Y4GaC2S (P-6m2), (10-10) surface; ML-DFT-r2SCAN; surface energy: 1.00 J/m2
Cs2HgPdBr6 (I4/mmm); ML-r²SCAN+rVV10; bulk modulus: 21.3 GPa
SrSnO₃ (010) [Pnma]/LaOBr (001) [P4/nmm]; ML-r²SCAN+rVV10 with HSE06 band edges; valence offset (film less substrate): 1.62 eV
HfNiAs₂ (P4/nmm), (001)-oriented surface; ML-DFT-r2SCAN; surface energy: 0.83 J/m2
Sr₂Ag₄AuGa₃ (P4̄m2), (001)-oriented surface; ML-DFT-r2SCAN; work function: 2.94 eV
amorphous aluminum yttrium oxynitride (Y/(Al+Y) = 0.18, N/(N+O) = 0.36); ML-DFT-r2SCAN (remark: a learned potential made the glass); formation energy: -2.50 eV/atom
Cu₁₃Ga₂ (C2/m); ML-DFT-r2SCAN; predicted band gap: 0.00 eV
Os₃Al (Fm3̄m), (100)-oriented surface; ML-DFT-r2SCAN; work function: 4.47 eV
Ti₄CO₅ (C2); ML-DFT-r2SCAN; energy of formation: -2.77 eV/atom
Ga₀.₅In₀.₅As–ZnTe₀.₆₂₅Se₀.₃₇₅ heterointerface, pseudomorphic on InP(001); ML-HSE06 + spin-orbit coupling (remark: this method failed a lab check); hole barrier from the first layer into the second: 0.23 eV
monolayer PdS2 on ZrC(100); ML-r²SCAN+rVV10; unrelaxed work of separation: 0.81 J/m²
PbSe (100) [Fm3̄m]/Cu₂ZnSnS₄ (001) [I4̄], lattice match 2; ML-r²SCAN+rVV10 (remark: this method failed a lab check); work of separation: 0.79 J/m²